Machine-learning estimates, not calculations

According to ML-predicted r2SCAN+rVV10, yttrium oxyfluoride (0001) (R3̄m) on an iridium trifluoride (0001) (R3̄c) substrate has a work of separation per unit area of 0.4 J/m2. At the ML-predicted r2SCAN+rVV10 level, V₂GaC(101̄0) (P6₃/mmc) on a germanium dioxide (110) (P4₂/mnm) substrate (remark: this method failed a lab check: work of separation) shows a work of separation per unit area of 1.59 J/m2. At the ML-predicted r2SCAN+rVV10 level, indium monotelluride (100) (Fm3̄m) on an iridium monosilicide (011) (Pnma) substrate shows a work of separation per unit area of 1.35 J/m2. According to ML-predicted r2SCAN+rVV10, niobium arsenide (101) (I4₁md) on a lanthanum oxide (0001) (P3̄m1) substrate (remark: this method failed a lab check: work of separation) has a work of separation per unit area of 1.42 J/m2. At the ML-predicted r2SCAN+rVV10 level, tantalum(110) (Im3̄m) on a LaZn(100) (Pm3̄m) substrate shows a work of separation per unit area of 3.31 J/m2. At the ML-predicted r2SCAN+rVV10 level, the WC-terminated ditungsten carbide (110)/iridium(001) interface (remark: this method has passed no lab check, and failed one on pairs that react) shows an interface separation energy of 5.52 J/m2. According to ML-predicted r2SCAN+rVV10, RuIn₃(001) (P4₂/mnm) on a scandium aluminate (001) (Pnma) substrate has a work of separation per unit area of 0.78 J/m2. At the ML-predicted r2SCAN+rVV10 level, Im-3m Ta(110) on Pm-3m Sc3InN(111) shows a work of separation per unit area of 3.8 J/m2. At the ML-predicted r2SCAN+rVV10 level, PrMg(110) (Pm3̄m) on an osmium(101̄1) (P6₃/mmc) substrate shows a work of separation per unit area of 3.82 J/m2. At the ML-predicted r2SCAN+rVV10 level, Fm-3m ZrO2(111) on Fm-3m Rb2PbCl6(111) shows a work of separation per unit area of 0.37 J/m2. According to ML-predicted r2SCAN+rVV10, Ta₂Ni(110) (I4/mcm) on an AuSn(101̄0) (P6₃/mmc) substrate has a work of separation per unit area of 3.54 J/m2. At the ML-predicted r2SCAN+rVV10 level, P63/mcm Hf5Ge3(10-10) on F-43m ZnS(100) (remark: this method failed a lab check: work of separation) shows a work of separation per unit area of 2.39 J/m2. According to ML-predicted r2SCAN+rVV10, Pnma NiGe(001) on Fm-3m Au(110) has a work of separation per unit area of 2.19 J/m2. At the ML-predicted r2SCAN+rVV10 level, Fd-3m LiGa(110) on I-42d CuGaS2(110) (remark: this method failed a lab check: work of separation) shows a work of separation per unit area of 1.08 J/m2. At the ML-predicted r2SCAN+rVV10 level, Hf₅Te₄(100) (I4/m) on a La₂TiO₅(001) (Pnma) substrate (remark: this method failed a lab check: work of separation) shows a work of separation per unit area of 1.73 J/m2. At the ML-predicted r2SCAN+rVV10 level, Zr₃Ge(100) (P4₂/n) on a rhodium(110) (Fm3̄m) substrate shows a work of separation per unit area of 5.38 J/m2. At the ML-predicted r2SCAN+rVV10 level, Im-3m Na(100) on I41/amd LuVO4(110) (remark: this method failed a lab check: work of separation) shows a work of separation per unit area of 0.76 J/m2. According to ML-predicted r2SCAN+rVV10, TmAu(100) (Pm3̄m) on a Nb₃Si(110) (P4₂/n) substrate has a work of separation per unit area of 3.58 J/m2. According to ML-predicted r2SCAN+rVV10, Nb₂AlC(0001) (P6₃/mmc) on a nickel monosilicide (001) (Pnma) substrate has a work of separation per unit area of 4.31 J/m2. According to ML-predicted r2SCAN+rVV10, chromium monoboride (021) (Cmcm) on a nickel monosilicide (001) (Pnma) substrate has a work of separation per unit area of 4.59 J/m2. According to ML-predicted r2SCAN+rVV10, palladium(100) (Fm3̄m) on a MgAg(100) (Pm3̄m) substrate has a work of separation per unit area of 3.56 J/m2. At the ML-predicted r2SCAN+rVV10 level, CoPt(001) (P4/mmm) on a RbSmO₂(101̄4) (R3̄m) substrate (remark: this method failed a lab check: work of separation) shows a work of separation per unit area of 1.19 J/m2. At the ML-predicted r2SCAN+rVV10 level, tantalum carbide (100) (Fm3̄m) on a cadmium sulfide (112̄0) (P6₃mc) substrate (remark: this method failed a lab check: work of separation) shows a work of separation per unit area of 0.93 J/m2. At the ML-predicted r2SCAN+rVV10 level, P-62m TaN(10-10) on P-6m2 WC(11-20) shows a work of separation per unit area of 7.57 J/m2. According to ML-predicted r2SCAN+rVV10, SrGa₄(112) (I4/mmm) on a Ni₃Sn₄(001) (C2/m) substrate has a work of separation per unit area of 1.49 J/m2. According to ML-predicted r2SCAN+rVV10, P63/mmc WSe2(0001) on P-4m2 InGaAs2(100) [zincblende (110)] has a work of separation per unit area of 0.3 J/m2. According to ML-predicted r2SCAN+rVV10, calcium(111) (Fm3̄m) on a SrMg₂As₂(0001) (P3̄m1) substrate (remark: this method failed a lab check: work of separation) has a work of separation per unit area of 0.83 J/m2. According to ML-predicted r2SCAN+rVV10, cobalt monoboride (210) (Pnma) on a HfIr₃(100) (Pm3̄m) substrate has a work of separation per unit area of 5.48 J/m2. At the ML-predicted r2SCAN+rVV10 level, SrNbO₃(010) (Pnma) on a lanthanum disilicate (001) (P2₁/c) substrate (remark: this method failed a lab check: work of separation) shows a work of separation per unit area of 1.41 J/m2. At the ML-predicted r2SCAN+rVV10 level, YGe(001) (Cmcm) on a beryllium aluminate (100) (Pnma) substrate (remark: this method failed a lab check: work of separation) shows a work of separation per unit area of 2.31 J/m2. According to ML-predicted r2SCAN+rVV10, Fm-3m Li2O(111) on F-43m BN(111)B has a work of separation per unit area of 2.5 J/m2. At the ML-predicted r2SCAN+rVV10 level, Fd-3m ZrW2(110) on P63/mmc V2GaC(0001) shows a work of separation per unit area of 4.83 J/m2.